Surrogate-model predictions

* monoclinic HfO2, Ag at a Hf site next to S on the O site: surrogate HSE06 (remark: shallow levels aren't counted) ε(+1/-1) above the valence band maximum 2.42 eV
* beta-Si3N4 (P63/m), C_N substitutional defect and Zn at a site normally held by Si side by side: surrogate HSE06 (remark: shallow levels aren't counted) (+1/0) level measured from the valence band maximum 1 eV
* wurtzite GaN, Ni at an interstitial site and substitutional Al on the Ga site side by side: ML-HSE06 binding energy for Al_Ga(0) + Ni_i(+1) → Al_Ga–Ni_i(+1) 0 eV
* α-Ge, B in place of one Ge atom next to an extra, interstitial Cl atom: ML-estimated HSE06 charge-neutral pair binding energy 1.3 eV
* rutile SnO2, complex of a single Na atom replacing Sn and the C_Sn substitutional defect at nearest-neighbour separation: ML-HSE06 (remark: shallow levels aren't counted) ε(+2/+1) above the valence band maximum 0.15 eV
* bulk 2H-MoS2, barium atom occupying a molybdenum site paired with carbon substituting for molybdenum: ML-predicted HSE06 pair binding energy for a Fermi level at the conduction band's bottom 0.28 eV
* bulk hexagonal BN, substitutional Li on the B sublattice next to Ta replacing a B atom: estimated HSE06 (remark: shallow levels aren't counted) (+2/+1) level measured from the valence band maximum 0.74 eV
* rhombohedral LiTaO3, diffusing Co interstitials, q = +1: ML-r2SCAN activation energy for migration 1.18 eV
* monoclinic ZrO2, Se on O's site next to interstitial Ni: estimated HSE06 (remark: shallow levels aren't counted) transition level above valence band (+6/+4) 0.54 eV
* zinc-blende InP, complex of In replacing a P atom and substitutional Mg on the In sublattice: ML-predicted HSE06 binding energy of the complex formed via In_P(+2) + Mg_In(-1) + h⁺ → In_P–Mg_In(+2) 1.31 eV
* zinc-blende GaAs (F-43m), Hf_Ga substitutional defect paired with C at a site normally held by Ga at nearest-neighbour distance: ML-estimated HSE06 (remark: shallow levels aren't counted) ε(+2/0) above the valence band maximum 0.88 eV
* α-Al2O3, Li replacing an Al atom paired with a S_O substitution: ML-estimated HSE06 fixed-charge binding energy (q = +3) 4.72 eV
* cubic In2O3, single Al atom replacing In with substitutional P on the In site as its nearest neighbour: estimated HSE06 binding energy of the complex formed via Al_In(0) + P_In(+2) → Al_In–P_In(+2) 0.35 eV
* SiGe, ordered as zinc blende (the real alloy is random), Br substituting for Ge directly beside a single Li interstitial: ML-predicted HSE06 binding energy of the neutral pair 0.99 eV
* 4H-SiC, Sr on C's site next to a vacancy of C: estimated HSE06 (remark: shallow levels aren't counted) transition level above valence band (0/-1) 2.33 eV
* hexagonal La2O3, -1 state of interstitially diffusing Cu: estimated HSE06 migration barrier 0.91 eV
* HfZrO4 (Pc), single Mn interstitial and Ti occupying one Zr site on neighbouring sites, an ordered alloy: ML-HSE06 fixed-charge binding energy (q = -2) 0.3 eV
* anatase TiO2 (I41/amd), nearest-neighbour pair of a vacancy on the Ti sublattice and the Ti vacancy: ML-predicted HSE06 binding energy in the neutral charge state 0.9 eV
* rutile GeO2 (P42/mnm), nearest-neighbour pair of Ti on the Ge sublattice and a single Ni interstitial: estimated HSE06 binding energy for all-neutral constituents 0.22 eV
* zinc-blende CdTe, interstitial Br with charge -1: ML-r2SCAN migration barrier 0.81 eV
* C (Fd-3m), As_C-O_i pair: estimated HSE06 (remark: shallow levels aren't counted) thermodynamic +1/-1 level above the valence band 2.69 eV
* YOF (R-3m), Pd on interstitial sites with charge +1, rhombohedral: estimated r2SCAN migration barrier 1.65 eV
* β-Ga2O3 (C2/m), Ca_Ga-V_Ga pair: surrogate HSE06 (remark: shallow levels aren't counted) thermodynamic 0/-1 level above the valence band 1.88 eV
* ZrN, substitutional Cu on the N sublattice diffusing with a N vacancy, rock-salt: ML-r2SCAN energy barrier for diffusion (excluding formation) 3.52 eV
* low quartz (SiO2), nearest-neighbour configuration of C substituting for O and the Cu_Si substitutional defect: ML-estimated HSE06 binding energy (positive if they attract) (C_O(0) + Cu_Si(-1) → C_O–Cu_Si(-1)) 4.58 eV
* zinc-blende ZnS (F-43m), Ag_Zn-O_i complex: ML-estimated HSE06 binding energy (attraction positive) for Ag_Zn(0) + O_i(0) → Ag_Zn–O_i(0) 0.46 eV
* fluorite CaF2, interstitial Co next to interstitial H: ML-estimated HSE06 (remark: shallow levels aren't counted) transition level for +3/+2 relative to the VBM 3.11 eV
* InGaZnO4 (P2/m), complex of a single Mg atom replacing Ga and the Li-on-Zn substitution at nearest-neighbour separation, an ordered alloy: ML-estimated HSE06 (remark: shallow levels aren't counted) ε(-1/-2) − E_V 1.12 eV
* rock-salt MgO, Sn-on-Mg substitution adjacent to the O monovacancy: ML-HSE06 binding energy for Sn_Mg(+2) + v_O(+2) → Sn_Mg–v_O(+4) -1.95 eV
* cubic BAs (F-43m), nearest-neighbor pair of silicon substituting for boron and phosphorus substituting for arsenic: ML-HSE06 binding energy (positive if they attract) (P_As(0) + Si_B(+1) → P_As–Si_B(+1)) 0.08 eV
* wurtzite AlN, nearest-neighbor pair of Zn in place of one Al atom and Si replacing an Al atom: ML-HSE06 (remark: shallow levels aren't counted) ε(+1/0) − E_V 0.41 eV
* α-SnO (P4/nmm), substitutional P on the O sublattice beside F on the O site: ML-HSE06 binding energy when E_F lies at mid-gap 0.36 eV